- amorphous SiO₂/HfO₂ with a mixed-oxide dipole layer (75% Ac, 25% Y): ML-r2SCAN meta-GGA (remark: a learned potential made the glass; this method failed a lab check; the HfO2 is largely crystalline) threshold voltage shift -0.56 V
- Sn-In-O glass (cation ratio Sn:In = 86:14): ML-r2SCAN+rVV10 (remark: a learned potential made the glass) energy of formation from the elements -1.7 eV/atom